Estimates from a network trained on simulations for materials that may not exist (not first-principles results)

crystal  space group  case  functional  remark  result
melt-quenched amorphous As–Te–Se (42 at.% As, 11 at.% Te and 47 at.% Se)  -  -  an ML model of a learned potential  -  density ρ 4.46 g/cm3
HfSn3Au4O16  P212121  -  ML-r2SCAN+U  -  bulk modulus 132 GPa
BaS3  Aea2  -  ML-HSE  -  electronic contribution to the dielectric constant 4.54
SrCo2Sb2  I4/mmm  neutral missing Sr atom, in the strontium-rich limit  ML-r²SCAN  -  defect formation enthalpy ΔHf 2.86 eV
Ca3SiO  Imma  -  ML-r2SCAN and r2SCAN+rVV10  -  electronic contribution to the dielectric constant 13.8
SnO monolayer in contact with Nb2CS2  -  -  ML-r2SCAN+rVV10  -  work of adhesion W_adh for rigid separation 0.27 J/m2
double-layer TiTeSe  -  -  ML-r2SCAN+rVV10  this method failed a lab check  reversible work of separation per unit interface area 0.331 J/m2
In0.3125Ga0.6875As0.375Sb0.625/GaSb on InAs(001)  -  -  ML-HSE06 + SOC  this method failed a lab check  conduction band offset of the second layer with respect to the first layer 0.45 eV